Surrogate-model predictions

We ran estimated HSE on the Li_{Ga}-Vac_{Ga} complex in β-Ga2O3 [C2/m] and found that its binding energy E_b (positive means attraction) for Fermi energy at mid-gap is -0.05 eV.
We ran ML-HSE on the Cr_{i}-Fe_{i} complex in alpha-quartz SiO2 and found that its binding energy E_b (positive means attraction) for (Cr_{i}–Fe_{i})^0 formed from Cr_{i}^0 + Fe_{i}^0 is 0.77 eV.
When the O_{C}-Sn_{Si} complex in 4H-SiC is calculated with ML-HSE, the binding energy E_b (positive means attraction) for Fermi energy at mid-gap is 0.37 eV.
When La on Ga's site next to Ti on Zn's site in InGaZnO4 [P2/m] (an ordered alloy) is calculated with estimated HSE, the binding energy E_b (positive means attraction) for Fermi energy at the valence band edge is -0.19 eV.
When the Br_{S}-Cr_{i} complex in tungstenite (WS2) [P6_3/mmc] is calculated with ML-HSE, the binding energy E_b (positive means attraction) for (Br_{S}–Cr_{i})^3+ formed from Br_{S}^+ + Cr_{i}^2+ is -1.01 eV.
When Zn on In's site next to interstitial Mn in bixbyite In2O3 [Ia-3] is calculated with surrogate HSE, the binding energy E_b (positive means attraction) for (Zn_{In}–Mn_{i})^2+ formed from Zn_{In}^- + Mn_{i}^3+ is 2.21 eV.
When Ag on C's site next to B on C's site in C [Fd-3m] is calculated with ML-HSE, the binding energy E_b (positive means attraction) for (Ag_{C}–B_{C})^3- formed from Ag_{C}^2- + B_{C}^- is -1.68 eV.
When Mg on B's site next to Nb on B's site in BN [F-43m] is calculated with ML-estimated HSE, the binding energy E_b (positive means attraction) for neutral pair from neutral constituents is 4.28 eV.
When the Ta_{Zn}-Zn_{i} complex in ZnO is calculated with ML-predicted HSE, the binding energy E_b (positive means attraction) for (Ta_{Zn}–Zn_{i})^4+ formed from Ta_{Zn}^2+ + Zn_{i}^2+ is -1.67 eV.
We ran ML-HSE on the Cl_{As}-C_{i} complex in GaAs and found that its binding energy E_b (positive means attraction) for (Cl_{As}–C_{i})^0 formed from Cl_{As}^0 + C_{i}^0 is 1.59 eV.
When the N_{O}-Co_{i} complex in alpha-Al2O3 [R-3c] is calculated with ML-HSE, the binding energy E_b (positive means attraction) for (N_{O}–Co_{i})^2- formed from N_{O}^- + Co_{i}^- is 0.09 eV.
When the Br_{Si}-Li_{i} complex in Si is calculated with estimated HSE, the binding energy E_b (positive means attraction) for neutral pair from neutral constituents is 0.82 eV.
When the La_{Ti}-Li_{Ti} complex in anatase TiO2 [I4_1/amd] is calculated with ML-predicted HSE, the binding energy E_b (positive means attraction) for (La_{Ti}–Li_{Ti})^- formed from La_{Ti}^- + Li_{Ti}^0 is 0.78 eV.
When interstitial Cu next to interstitial Ni in monoclinic HfO2 [P21/c] is calculated with ML-estimated HSE, the binding energy E_b (positive means attraction) for neutral pair from neutral constituents is 0.56 eV.
When Re on Mo's site next to interstitial Be in 2H-MoS2 [P63/mmc] is calculated with estimated HSE, the binding energy E_b (positive means attraction) for (Re_{Mo}–Be_{i})^0 formed from Re_{Mo}^0 + Be_{i}^0 is 0.24 eV.
When the Ca_{Ga}-Ni_{Ga} complex in GaN is calculated with estimated HSE, the binding energy E_b (positive means attraction) for Fermi energy at mid-gap is -0.37 eV.